# Approximate values from a learned model for possibly hypothetical materials

* rhombohedral La2Ru3Ir (R-3m), (11-26) facet: ML-r2SCAN work function φ 3.15 eV
* orthorhombic C8H6O5Zn (Pca21): ML-r2SCAN+rVV10 formation energy -0.59 eV/atom
* a-Ti0.5Mg0.5O1.29N0.14 on a 4H-SiC substrate: ML-r2SCAN with hybrid band edges (remark: a learned potential made the glass; this method failed a lab check) ΔE_c (Ti0.5Mg0.5O1.29N0.14 relative to 4H-SiC) -0.29 eV
* Au2Ga on ZnS(110): ML-r2SCAN with HSE06 band edges (remark: this method failed a lab check) n-type SBH 1.61 eV
* monoclinic CuNiSb4O8 (P21), temperature: 300 K: ML-r2SCAN k_L (no isotope scattering) 1.68 W/m·K
* W (Pm-3n), dilute Cu solute: ML-r2SCAN dissolution energy from the elemental solute 1.23 eV
* Mn25Ga4B6P5 (P21), B and Mn on each other's sites, charge: 0: ML-r2SCAN site-exchange energy for two neighboring atoms 2.22 eV
* TiW2Sc (F-43m), (111) surface: ML-r2SCAN r2SCAN E_ad(H2O) -0.99 eV